Y11ThTa3TcO28 (P1, no. 1) by ML-r2SCAN0 -> predicted electronic band gap 4.69 eV
SrCaH3 (C2/c), (11-2) surface by ML-r2SCAN+rVV10 -> surface energy 0.60 J/m2